Estimates, from a fitted model

# ML-estimated thermal conductivity [W/(m K)]; ML-estimated elastic modulus [GPa]; ML-estimated shear modulus [gigapascals]; ML-estimated Debye temperature [K]
KTlTe, 0.62, 21.8, 8.4, 120
TaO<sub>2</sub>Br, 3.4, 101, 40.0, 250
As2Se5, 1.3, 24.8, 10.1, 160
Pb<sub>0.59</sub>Sn<sub>0.41</sub>S, 0.53, 57, 23.8, 200
Cs<sub>2</sub>Cd<sub>0.28</sub>Hg<sub>5.72</sub>S<sub>7</sub>, 0.47, 34.8, 13.4, 150
SmO<sub>4</sub>N, 2.7, 81, 31.2, 360
Eu2Si2Se7, 1.2, 44.4, 16.9, 190
Au<sub>2</sub>VS<sub>3</sub>, 1.6, 45.5, 17.7, 170